MnZrO3 (space group R3c); ML-r²SCAN; distance to the next conduction band: 0.1 eV
CaGa2SnHf4 (space group P4/mmm); ML-r²SCAN+rVV10; magnetic moment: 0.00 μB per atom
La2Ga3Al2 (space group C2/m); ML-r²SCAN; interband ε2 (0.75 eV): 40
In5Al2B2 (space group C2/m); ML-r²SCAN; plasmonic quality −ε1/ε2 at 633 nm: 1.0